A fitted model's guesses for known or invented materials

Crystal  Functional  Interface energy [J/m²]
NbSi₂/diamond(100) metal-semiconductor junction  ML-DFT (r2SCAN)  4.42
VRh₃/SiGe(110) metal-semiconductor junction  ML-DFT (r2SCAN)  -0.73